According to ML-r2SCAN meta-GGA, Na4WO5 (sodium tungsten oxide) (#2) has a compression modulus of 70 GPa.
At the ML-r2SCAN with hybrid band edges level, amorphous Ta0.8Mg0.2O2.2 in contact with InGaSb2 (remark: a learned potential made the glass; this method failed a lab check) shows a conduction band discontinuity ΔEc (positive if higher in Ta0.8Mg0.2O2.2) of 2.23 eV.
According to ML-r2SCANh, CaZrTa2O6 (calcium zirconium tantalum oxide) (#47) has a heat of formation of -3.09 eV/atom.
According to ML-r2SCAN with HSE06's shift, amorphous Ti59Al41 oxide (remark: a learned potential made the glass; this method failed a lab check) has a predicted Tauc band gap of 4.14 eV.
At the ML-r2SCAN with HSE06 band edges level, Er on Ho's site in Cs3Dy2HoO6 (R3) (in the growth that favours it most) (remark: further charges may be stable) shows a defect formation enthalpy with the Fermi energy at midgap of -0.03 eV.
At the ML-r2SCAN+rVV10 with HSE06 band edges level, the SnO2(110)/K(110) interface shows a φBn of -0.73 eV.
According to ML-r2SCAN meta-GGA, the amorphous ZrO2–Re3Os interface, with 4.5 interfacial O atoms per nm² (remark: a learned potential made the glass; this method failed a lab check) has a metal gate effective work function of 4.62 eV.
At the ML-r2SCAN meta-GGA level, Hf3Th2Si2Ag12S20 (P-43m) (temperature: 300) shows an isotopically pure average lattice thermal conductivity at 300 K (r2SCAN, BTE) of 0.42 W/(m·K).
According to ML-r2SCAN+rVV10, ML Bi2Se3 on a NbS2 electrode has a work of separation without relaxation of 0.27 J m⁻².
According to ML-r2SCAN+rVV10, amorphous Ge40Sn20Se26Te14 (remark: a learned potential made the glass) has an energy of formation from the elements of -0.08 eV/atom.
At the ML-r2SCAN and PBEsol+U level, Ac3AlSbS7 (#4) shows an electronic contribution to the dielectric constant of 7.14.
According to ML-r2SCAN meta-GGA, Y0.6Sr0.34Si0.06O1.36 glass (remark: a learned potential made the glass) has a predicted electronic gap counting tail states of 3.68 eV.
At the ML-r2SCAN meta-GGA level, the Ca-Y-Bi compound CaY4Bi5 (#87) shows a compression modulus of 53 GPa.
At the ML-r2SCAN with HSE06 band edges level, the Ta3Sn/O-terminated diamond(111) interface (remark: this method failed a lab check) shows a φBn of 3.48 eV.
At the ML-r2SCAN with HSE06 band edges level, a Sb-on-Se antisite defect (Sb_Se) in Sb4Se5S (#11) (remark: further charges may be stable) shows an ε(+1/0) − Ev of 0.53 eV.
At the ML-HSE06 hybrid DFT level, Ba2SrCu6As3P3 (#107) shows a predicted band-gap energy of 0.00 eV.
At the ML-r2SCAN meta-GGA level, BaLaYO4 (barium lanthanum yttrium oxide) (#19) shows a compression modulus of 108 GPa.
At the ML-r2SCAN meta-GGA level, the (102) surface of BaLa2FeS5 (I4/mcm) (from the bulk band edges) shows a VBM depth below vacuum of 4.22 eV.
According to ML-r2SCAN meta-GGA, Zr3TiC4 (zirconium titanium carbide) (#65) has a G-modulus of 174 GPa.
At the ML-r2SCAN meta-GGA level, Ba2MoO5 (P1) (remark: without LO-TO splitting) shows a highest-frequency Γ mode without LO–TO splitting of 891 1/cm.
According to ML-r2SCAN meta-GGA, Cs5SbO (Immm) has a static dielectric constant ε0 of 15.1.
At the ML-r2SCAN+rVV10 level, Fd-3m LaRu2(110) on Ibam Na3AgO2(001) (remark: this method failed a lab check) shows an ideal work of separation (W_sep) of 1.88 J m⁻².
According to ML-r2SCAN meta-GGA, U and Sm on each other's sites in LiUSmZn (P4mm) (charge: 0) has a formation energy of a close antisite pair of 0.15 eV.
According to ML-r2SCAN with HSE06 band edges, the PtSi/4H-SiC(0001) interface (remark: this method failed a lab check) has a φBn of 1.83 eV.